## AlSb/In0.875Ga0.125As0.8125Sb0.1875 on GaSb(001)
ML-HSE06 + SOC results
remark: this method failed a lab check
electron barrier from the first layer into the second: -1.35 eV

## amorphous SiAlON (24.9 at.% Si, 11.2 at.% Al, 58.8 at.% O and 5.1 at.% N)
ML-r2SCAN+rVV10 results
remark: a learned potential made the glass
density: 2.48 g/cm³

## Mo (Im-3m), single hafnium impurity atom
ML-DFT (r2SCAN) results
heat of solution from its element: -0.46 eV

## Fe4Sb2O9 (P321)
ML-r2SCAN+U results
remark: without LO-TO splitting
highest zone-center phonon: 782 cm-1

## TiIn2(0 0 1) slab (Fddd)
ML-DFT (r2SCAN) results
work function: 4.11 eV

## CrPH4F (C2)
ML-r2SCAN+rVV10 results
shear modulus: 11.2 GPa

## C22H34N2Ni2O20 (P-1)
ML-hybrid DFT (HSE06) results
remark: without LO-TO splitting
highest zone-center phonon: 3522 cm-1

## Al2CS (P-4m2), P_{C} defect
ML-r2SCAN with HSE06 band edges results
remark: further charges may be stable
transition level above valence band (+1/0): 1.14 eV

## RbSnCl3 (P21/c)
ML-r2SCAN+rVV10 results
electron effective mass: 1.13 m_e

## C16H14N4O3Fe (P-1)
ML-r2SCAN+rVV10 results
estimated band gap: 1.84 eV

## Sr2NiAtN6 (I4/m)
ML-DFT (r2SCAN) results
estimated band gap: 0.00 eV

## AlxGa1−xAs (x = 0.5)/GaAs1−xPx (x = 0.125) interface, coherently strained to (001)-oriented InP
ML-HSE06 + SOC results
remark: this method failed a lab check
electron barrier from the first layer into the second: -0.41 eV